Neither calculated nor measured, every value below is a machine-learned model's estimate of what the named method would find. Some random noise has been added.

Question: For an interstitial Ag atom at the interface that Si (100) forms with a-Al₂Mg₂O₅ (remark: an idealized interface; a learned potential made the glass), what is the best-site segregation energy (interface minus semiconductor interior) in ML-predicted r²SCAN? Answer: about -1.4 eV.
Evaluating the segregation energy per dopant atom for B on a host lattice site at the plane of contact between W and Si (111) (remark: an idealized interface) with ML-predicted r²SCAN gives about -0.2 eV.
Based on ML-predicted HSE06, the binding energy (positive if bound) for neutral defects for Cr_Si–Cl_Si in Si is estimated at 2.2 eV.
Density functional theory with ML-predicted HSE06 puts the full dissociation energy (cost of separating the cluster into a vacancy and individual dopants, all neutral) for a vacancy with one Se and two S on neighbouring lattice sites in Si at about 7.7 eV.
For reference, the ML-predicted HSE06 E_bind (neutral defects, energy released on pairing) for a pair made of yttrium replacing silicon and an interstitial sodium atom (Y_Si–Na_i) in zinc-blende Si0.5Ge0.5 (compositionally ordered alloy) is 2.0 eV.
